Rough figures, taken from calculations and perturbed at random.

The predicted E(0/1-) - E$_{VBM}$ for P on Si's site next to a vacancy of O in ZrSiO4 (I41/amd), using approximate r2SCAN, is 4.96 eV.
Question: For a Ti–H defect pair (Ti$_{Mg}$–H$_{i}$) in MgO, what is the E(0/1-) - E$_{VBM}$ in approximate HSE06? Answer: 5.93 eV.
For C on O's site next to interstitial F in monoclinic HfO2 (P21/c) (remark: C_O–F_i(+3) can rearrange into a lower defect; C_O–F_i(+1) can rearrange into a lower defect; C_O–F_i can rearrange into a lower defect), the E(3+/1+) - E$_{VBM}$ at the approximate PBE0 level of theory is 3.41 eV.
Note on a F–vacancy defect pair (F$_{O}$–V$_{Hf}$) in ferroelectric orthorhombic HfO$_2$ (remark: F_O–v_Hf(-5) may not be converged; F_O–v_Hf can rearrange into a lower defect): E(3-/5-) - E$_{VBM}$ with approximate HSE06 is about 6.39 eV.
Checked the approximate HSE06 E(1-/2-) - E$_{VBM}$ for a Cl–N defect pair (Cl$_{O}$–N$_{O}$) in monoclinic ZrO$_2$ (P2$_1$/c, monoclinic) (remark: at or just beyond a band edge in HSE06) and got about 4.73 eV.
If approximate HSE06 is used for a Be–Mg defect pair (Be$_{B}$–Mg$_{B}$) in h-BN (P6$_3$/mmc, hexagonal) (remark: the host may rearrange around Be_B–Mg_B(+1); Be_B–Mg_B(0) has rearranged away from the named sites), the resulting E(1+/0) - E$_{VBM}$ is about 0.72 eV.
At the approximate PBE0 level, the E(0/2-) - E$_{VBM}$ for an O–O defect pair (O$_{i}$–O$_{i}$) in ferroelectric orthorhombic HfO$_2$ is 2.3 eV.
Our approximate PBE0 estimate of the E(2+/1+) - E$_{VBM}$ for Al on Si's site next to Mg on Si's site in alpha-quartz SiO2 (P3221) (remark: the host may rearrange around Al_Si–Mg_Si(+2); the host may rearrange around Al_Si–Mg_Si(+1)) is about -0.04 eV.
The E(0/1-) - E$_{VBM}$ that approximate PBE0 assigns to a B–O defect pair (B$_{Al}$–O$_{N}$) in AlN is about 5.87 eV.
With the approximate HSE06 functional, the E(2+/1+) - E$_{VBM}$ for a Ga–O defect pair (Ga$_{As}$–O$_{As}$) in GaAs (remark: at or just beyond a band edge in HSE06) works out to -0.9 eV.
What does approximate PBE0 give for the E(1+/1-) - E$_{VBM}$ of a S–Cu defect pair (S$_{O}$–Cu$_{i}$) in monoclinic HfO$_2$ (remark: a level of S_O–Cu_i may be missing)? about 5.0 eV.
In approximate r2SCAN, the E(2+/1+) - E$_{VBM}$ associated with a Si–Ta defect pair (Si$_{Hf}$–Ta$_{Hf}$) in o-HfO$_2$ (Pca2$_1$, orthorhombic) is about 0.52 eV.
The approximate HSE06 functional places the E(2+/1-) - E$_{VBM}$ for a N–N defect pair (N$_{O}$–N$_{O}$) in ZnO at about 2.00 eV.
Modelling Si on B's site next to a vacancy of N in h-BN (P63/mmc) with approximate HSE06, one finds that the E(2+/1+) - E$_{VBM}$ is about 1.44 eV.
If you need the E(1-/3-) - E$_{VBM}$ for Lu on Hf's site next to Sn on Hf's site in monoclinic HfO2 (P21/c), approximate PBE0 gives about 5.2 eV.
We report the approximate PBE0 E(3+/1+) - E$_{VBM}$ for a C–Ti defect pair (C$_{O}$–Ti$_{Ga}$) in β-Ga$_2$O$_3$ (C2/m, monoclinic) as 2.2 eV.
The approximate r2SCAN E(3-/4-) - E$_{VBM}$ for a W–O defect pair (W$_{Hf}$–O$_{i}$) in monoclinic HfO$_2$ (remark: the host may rearrange around W_Hf–O_i(-3); the host may rearrange around W_Hf–O_i(-4)) is about 4.7 eV.
